To the reader: each result here is what a machine-learned model estimates the named functional would give, not a calculation or measurement. Some random noise has been added.

Entry for one silicon atom in place of a host Ge atom placed at the WNi4-on-Ge(111) interface (remark: an idealized interface): surrogate r²SCAN dopant segregation energy (positive if the dopant prefers the semiconductor interior to every interface site) = about -0.3 eV.
Q: What is the surrogate r²SCAN dopant segregation energy (best interface site relative to the semiconductor interior, negative if the interface is preferred) for one chromium atom in an interstitial position located at the Si(100)/HfGe2 (C49) boundary (remark: an idealized interface)? A: about -1.5 eV.
For reference, the surrogate r²SCAN segregation energy (negative when the best interface site is more stable than a site inside the semiconductor) for a single nitrogen atom replacing Si at the interface between Er and Si(111) (remark: an idealized interface) is -2.2 eV.
We report the surrogate r²SCAN best-site segregation energy for the Be_Si substitutional defect at the plane of contact between V3Ge and Si(111) (remark: an idealized interface) as -2.5 eV.
In the surrogate r²SCAN description of boron on the Si sublattice at the interface that SiGe(110) forms with SrSi (relaxed from COD 1538529) (remark: an idealized interface), the segregation energy (best interface site versus semiconductor bulk, negative values favour pile-up) is -0.53 eV.
Note on substitutional aluminum at the ScIn3/SiGe(100) interface (remark: an idealized interface): segregation energy (negative when the best interface site is more stable than a site inside the semiconductor) with surrogate r²SCAN is about -1.1 eV.
The table lists the surrogate r²SCAN segregation energy per atom (most stable interface position minus a position inside the semiconductor) for a single zinc atom replacing Si where W meets SiGe(110) (remark: an idealized interface) as -0.9 eV.
For one beryllium atom in place of a host Si atom at the interface that SiGe(100) forms with Ir2Si (remark: an idealized interface), we find the surrogate r²SCAN segregation energy per atom (most stable interface position minus a position inside the semiconductor) to be about -1.6 eV.
Checked the surrogate r²SCAN best-site segregation energy (interface minus semiconductor interior) for an extra chlorine atom between lattice sites at the interface of Hf3Si2 on Si(111) (remark: an idealized interface) and got about -2.39 eV.
Applied to CoAl on Si(100) with carbon occupying one Si site at the interface (remark: an idealized interface), surrogate r²SCAN gives the interface segregation energy as -0.17 eV.
If you need the best-site segregation energy for one tantalum atom in an interstitial position at the buried interface of Y3Si5-covered SiGe(110) (remark: an idealized interface), surrogate r²SCAN gives -2.0 eV.
The surrogate r²SCAN value of the interface segregation energy (lowest-energy interface site minus semiconductor bulk site) for an interstitial ruthenium atom at the interface that SiGe(110) forms with V3Ge (remark: an idealized interface) is -2.15 eV.
The bulk-to-interface segregation energy for an extra aluminum atom between lattice sites where ScGa3 (relaxed from COD 1523115) meets Si(110) (remark: an idealized interface), according to surrogate r²SCAN, is -2.5 eV.
In surrogate r²SCAN, the segregation energy (energy change on moving the dopant from inside the semiconductor to its most stable interface site) associated with substitutional silicon on the Ge site at the interface of Ge(110) with an overlayer of Hf (remark: an idealized interface) is -0.5 eV.
The predicted interfacial segregation energy for an interface between amorphous Zr0.2Ti0.8O2 and Ge(100) containing one hafnium atom in an interstitial position (remark: an idealized interface; a learned potential made the glass), using surrogate r²SCAN, is about -6.34 eV.
Applied to the Be_Si substitutional defect at the Y (hcp)/SiGe(100) interface (remark: an idealized interface), surrogate r²SCAN gives the dopant segregation energy as -1.16 eV.
